Machine-learning estimates, not calculations

* Th(110) (Fm-3m)/NiB(110) (Cmcm): estimated r2SCAN+rVV10 work of separation 3.64 J/m²
* W5Si3(100) (I4/mcm)/CoSi(100) (P213): estimated r2SCAN+rVV10 work of separation 2.98 J/m²
* PrMg(110) (Pm-3m)/Nb4O5(100) (P42/nmc): estimated r2SCAN+rVV10 work of separation 2.79 J/m²
* BaI2(101) (Pnma)/TiO2(101) (I41/amd): estimated r2SCAN+rVV10 work of separation 0.51 J/m²
* Pt2Si3(0001) (P63/mmc)/RbErO2(10-14) (R-3m): estimated r2SCAN+rVV10 (remark: this method failed a lab check: work of separation) work of separation 1.45 J/m²
* CuAl2(101) (I4/mcm)/NbSb2(20-1) (C2/m): estimated r2SCAN+rVV10 work of separation 1.63 J/m²
* Mo3Ge(100) (Pm-3n)/Pt2Ge(10-11) (P-62m): estimated r2SCAN+rVV10 work of separation 4.04 J/m²
* NbTe4(110) (P4/mcc)/NbIr3(110) (Pm-3m): estimated r2SCAN+rVV10 work of separation 2.54 J/m²
* ScSb(100) (Fm-3m)/Nb5Te4(100) (I4/m): estimated r2SCAN+rVV10 work of separation 0.24 J/m²
* Co2FeAl(110) (Fm-3m)/Cu(100) (Fm-3m): estimated r2SCAN+rVV10 work of separation 3.48 J/m²
* Al(111) (Fm-3m)/Ta3S2(010) (Aem2): estimated r2SCAN+rVV10 work of separation 0.5 J/m²
* Ru(0001) (P63/mmc)/NaLuS2(0001) (R-3m): estimated r2SCAN+rVV10 (remark: this method failed a lab check: work of separation) work of separation 0.64 J/m²